Output of a DFT surrogate for real and hypothetical materials

When CaNbP (space group Pnma, #62) is calculated with ML-r²SCAN, the shear modulus is 49 GPa.

We ran ML-r2SCAN+rVV10 on H19C14N6Cl2O10 (space group Cc, #9) and found that its shear modulus is 8.1 GPa.

When Zr8Co2Rh (space group C2/m, #12) is calculated with ML-r²SCAN, the shear modulus is 38.0 GPa.

We ran ML-GGA-PBEsol on Rh2IrIn (space group F-43m, #216) and found that its shear modulus is 67 GPa.

We ran ML-r2SCAN+rVV10 on K4As2O6·4H2O (space group Cc) and found that its shear modulus is 12.7 GPa.

When TaNp2VTe8 (space group P6322, #182) is calculated with ML-r2SCAN+rVV10, the shear modulus is 24.4 GPa.

When TiIn2Pb4Cl14 (space group R-3) is calculated with ML-r2SCAN+rVV10, the shear modulus is 7.8 GPa.

When Sr2Y4AgIrS10 (space group P-1, #2) is calculated with ML-r²SCAN, the shear modulus is 30.5 GPa.

We ran ML-r2SCAN+rVV10 on NdAgGa3 (space group I4mm, #107) and found that its shear modulus is 42.2 GPa.

We ran ML-r2SCAN+rVV10 on CsUSn3RhS7 (space group Cmcm, #63) and found that its shear modulus is 18.0 GPa.

When Mn7MoSe16 (space group Cm) is calculated with ML-r2SCAN+rVV10, the shear modulus is 20.6 GPa.

When HfTiAsP (space group P-1, #2) is calculated with ML-r²SCAN, the shear modulus is 84 GPa.